Surrogate-model predictions

crystal  functional  remark  work of separation [J/m^2]
inverse perovskite Ti$_{3}$InN(100) deposited on rhombohedral RbDyS$_{2}$(0001)  surrogate r²SCAN+rVV10  this method failed a lab check: work of separation  0.3